Estimates, from a fitted model

Columns: ML-estimated static relative permittivity; ML-estimated Debye temperature Θ_D [K]; ML-estimated band gap [eV]; ML-estimated thermal conductivity [W/(m K)]
HNZn (F$\bar{4}$3m) = 7.7, 410, 2.98, 10.7
Sr0.85Ca0.15PdF6 = 5.9, 262, 2.88, 1.28
Rb2Ca3SnAsCl9 = 10, 201, 3.28, 0.57
MoO$_5$SiSr = 15, 497, 1.16, 3.97
Ba$_4$O$_{21}$Si$_3$SrV$_4$ = 11, 394, 3.08, 2.05
GaO = 7.8, 375, 3.39, 20.1
Bi$_3$O$_{12}$Sb$_5$ = 20, 248, 2.94, 1.52
B$_7$Ca$_8$Gd$_2$O$_{23}$Tb = 11, 492, 6.11, 2.15
CdFeAuSO7 = 10, 288, 2.21, 2.78
CuO$_7$Si$_2$Sr$_2$ = 7.9, 460, 3.25, 3.29
SSe2Y2 = 15, 270, 2.38, 2.48
LaO$_3$Sm = 28, 388, 5.15, 2.14
Ca$_2$N$_2$Sr = 20, 381, 2.37, 3.49
TiCoS3 (R-3) = 28, 373, 0.33, 2.62
B$_5$BrO$_9$Sr$_2$ (Pnn2) = 7.6, 450, 6.13, 2.14
AsO$_8$Sr$_4$Y (Cmmm) = 14, 429, 4.69, 1.79